Machine-learning estimates for real and hypothetical materials

[ML-DD-r2SCANH with spin-orbit coupling] AgPdHgZnBr6 [C2]: predicted VBM–CBM gap = 1.84 eV
[ML-r2SCAN+rVV10] YMnFeO4 (yttrium manganese iron oxide) [P2/m, no. 10], (0 0 1)-oriented surface, from the bulk band edges: IP = 4.94 eV
[ML-r2SCAN+rVV10 with HSE06 band edges] CdCuAgSiTe4 [I-4, no. 82], Ir_Cd (remark: further charges may be stable): E(0/+1) - E_VBM = 0.16 eV
[ML-r2SCAN+rVV10 with HSE06 band edges] tetragonal Ba4As2O (001) on a cubic NaCl (100) substrate: valence band offset E_v(Ba4As2O) − E_v(NaCl) = 4.03 eV
[an ML model of a learned potential] amorphous silicon tantalum titanium oxynitride (Ta/(Si+Ta+Ti) = 0.18, Ti/(Si+Ta+Ti) = 0.07, N/(N+O) = 0.39): mass per unit volume = 3.75 g/cm^3
[ML-r2SCAN+rVV10 with HSE06 band edges] tetragonal PrOCl (001) on a chalcopyrite MgGeAs2 (100) substrate (remark: 4f levels left out): valence band offset E_v(PrOCl) − E_v(MgGeAs2) = -3.08 eV
[ML-r2SCAN+rVV10] Ba7NBr12 [R-3, no. 148]: predicted VBM–CBM gap = 1.21 eV
[ML-r2SCAN+rVV10] ZnCd2TeS2 [Cm, no. 8]: G-modulus = 19.2 GPa